Machine-learning estimates for real and hypothetical materials (not simulated directly):

- tetragonal GeLa4Mg5 (space group P4/mmm, no. 123): ML-r2SCAN meta-GGA G-modulus 22.2 GPa